Calculated results with some random noise added

{"formula": "wurtzite GaN", "sg": "P63mc", "case": "Al on Ga's site next to C on Ga's site", "xc": "approximate HSE06", "binding energy associated with Al_Ga(0) + C_Ga(+1) → Al_Ga–C_Ga(+1) [eV]": -0.18}
{"formula": "α-Al2O3", "sg": "R-3c", "case": "complex of the C-on-Al substitution and Ga on the Al sublattice at nearest-neighbour separation", "xc": "approximate HSE06", "remark": "C_Al–Ga_Al(-5) can rearrange into a lower defect; C_Al–Ga_Al(-5) has rearranged away from the named sites; the host may rearrange around C_Al–Ga_Al(-5); some electrons of C_Al–Ga_Al(-5) may be the host's own; C_Al–Ga_Al(-5) may not be converged; the host may rearrange around C_Al(-3); some electrons of Ga_Al(-2) may be the host's own", "binding energy (positive if they attract) (Fermi level at the conduction band's bottom) [eV]": 1.56}